Estimated by a model fitted to DFT

{"compound": "Ca (111) deposited on HfGeO₄ (001) (scheelite type)", "method": "ML-estimated r2SCAN+rVV10", "remark": "this method failed a lab check: a work of adhesion's change between two substrates", "work of separation [J/m²]": 3.19}
{"compound": "Al (111) [Fm3̄m] on Zr₃AlN (001) [Cmcm]", "method": "ML-estimated r2SCAN+rVV10", "work of separation [J/m²]": 2.55}
{"compound": "Pm-3m Ni3Si(110) on P-3m1 CaMg2N2(10-11)", "method": "ML-estimated r2SCAN+rVV10", "remark": "this method failed a lab check: work of separation", "work of separation [J/m²]": 2.4}
{"compound": "ZrPtGe (001) [Pnma] on Ni₂Ge (001) [Pnma]", "method": "ML-estimated r2SCAN+rVV10", "work of separation [J/m²]": 3.58}
{"compound": "Ti₃Se₄ (101̄0) [P6₃/m] on Nb₃Se₄ (101̄0) [P6₃/m]", "method": "ML-estimated r2SCAN+rVV10", "work of separation [J/m²]": 2.05}
{"compound": "Im-3m Ta(100) on Pm-3m NbRh3(100)", "method": "ML-estimated r2SCAN+rVV10", "work of separation [J/m²]": 5.03}
{"compound": "SnTe (110) [Fm3̄m] on SiGe (110) [F4̄3m]", "method": "ML-estimated r2SCAN+rVV10", "work of separation [J/m²]": 1.01}
{"compound": "Si₃Ge (110) [P4̄m2] [diamond structure (100)] on TmN (100) [Fm3̄m]", "method": "ML-estimated r2SCAN+rVV10", "work of separation [J/m²]": 1.92}
{"compound": "FeNi₃ (100) [Pm3̄m] on YPt₃ (110) [Pm3̄m]", "method": "ML-estimated r2SCAN+rVV10", "work of separation [J/m²]": 4.2}
{"compound": "Fe₃Al₂Si₄ (021) [Cmcm] on Cu₂SiSe₃ (010) [Cc]", "method": "ML-estimated r2SCAN+rVV10", "remark": "this method failed a lab check: work of separation", "work of separation [J/m²]": 1.55}
{"compound": "P6/mmm CoSn(20-21) on Fd-3m YPt2(111)", "method": "ML-estimated r2SCAN+rVV10", "work of separation [J/m²]": 2.99}
{"compound": "CuAlTe₂ (110) [I4̄2d] on AgInSe₂ (110) [I4̄2d]", "method": "ML-estimated r2SCAN+rVV10", "work of separation [J/m²]": 0.99}
{"compound": "CrB₄ (100) [Pnnm] on YMg (110) [Pm3̄m]", "method": "ML-estimated r2SCAN+rVV10", "work of separation [J/m²]": 4.13}
{"compound": "Mg₂Sn (110) [Fm3̄m] on InOF (011) [Fddd]", "method": "ML-estimated r2SCAN+rVV10", "work of separation [J/m²]": 1.7}
{"compound": "NiAl (110) [Pm3̄m] on NiGe (101) [Pnma]", "method": "ML-estimated r2SCAN+rVV10", "work of separation [J/m²]": 2.97}
{"compound": "CuAu(101) on Mo-ended Mo2B(001) (CuAl2 structure)", "method": "ML-estimated r2SCAN+rVV10", "remark": "this method has passed no lab check, and failed one on pairs that react", "work of separation [J/m²]": 3.83}
{"compound": "LaZn₅ (112̄1) [P6/mmm] on TiC (100) [Fm3̄m]", "method": "ML-estimated r2SCAN+rVV10", "work of separation [J/m²]": 2.15}
{"compound": "Fm-3m Al(100) on Cmcm HfGe2(010)", "method": "ML-estimated r2SCAN+rVV10", "work of separation [J/m²]": 2.3}
{"compound": "Dy (101̄0) [P6₃/mmc] on Cr₃Si (100) [Pm3̄n]", "method": "ML-estimated r2SCAN+rVV10", "work of separation [J/m²]": 3.48}
{"compound": "Pt₅Se₄ (001) [P2₁/c] on Th (111) [Fm3̄m]", "method": "ML-estimated r2SCAN+rVV10", "work of separation [J/m²]": 2.79}
{"compound": "R-3m HgIn(10-14) on Pmc21 AlInN2(100) [wurtzite (11-20)]", "method": "ML-estimated r2SCAN+rVV10", "remark": "this method failed a lab check: work of separation", "work of separation [J/m²]": 1.48}
{"compound": "P-6m2 WN(0001) on Pnma TiSi(001)", "method": "ML-estimated r2SCAN+rVV10", "work of separation [J/m²]": 5.43}
{"compound": "SiO₂ (101̄0) [P3₂21] on HfS₂ (0001) [P3̄m1]", "method": "ML-estimated r2SCAN+rVV10", "work of separation [J/m²]": 0.8}
{"compound": "P6422 TaSi2(10-10) on C2/m CuAl(001)", "method": "ML-estimated r2SCAN+rVV10", "work of separation [J/m²]": 3.29}
{"compound": "W₂C (010) [Pbcn] on Na₂PtO₂ (011) [Immm]", "method": "ML-estimated r2SCAN+rVV10", "remark": "this method failed a lab check: work of separation", "work of separation [J/m²]": 1.45}
{"compound": "P42/mnm TiO2(101) on Fm-3m Na2Se(111)", "method": "ML-estimated r2SCAN+rVV10", "work of separation [J/m²]": 0.43}
{"compound": "Ir (111) [Fm3̄m] on CaH₂ (100) [Pnma]", "method": "ML-estimated r2SCAN+rVV10", "remark": "this method failed a lab check: work of separation", "work of separation [J/m²]": 2.6}
{"compound": "AgInS₂ (101) [I4̄2d] on NaYS₂ (0001) [R3̄m]", "method": "ML-estimated r2SCAN+rVV10", "work of separation [J/m²]": 0.43}
{"compound": "CdF₂ (111) [Fm3̄m] on BaCu₂O₂ (100) [I4₁/amd]", "method": "ML-estimated r2SCAN+rVV10", "work of separation [J/m²]": 0.82}
{"compound": "Al(111) on Y-ended YB2(11−21) (aluminium diboride structure)", "method": "ML-estimated r2SCAN+rVV10", "remark": "this method has passed no lab check, and failed one on pairs that react", "work of separation [J/m²]": 1.9}
{"compound": "Ru₅Si₃ (110) [Pbam] on BaCu₂Se₂ (100) [Pnma]", "method": "ML-estimated r2SCAN+rVV10", "remark": "this method failed a lab check: work of separation", "work of separation [J/m²]": 2.66}
{"compound": "TaN (112̄0) [P6̄2m] on KAgO (101) [I4/mmm]", "method": "ML-estimated r2SCAN+rVV10", "remark": "this method failed a lab check: work of separation", "work of separation [J/m²]": 0.48}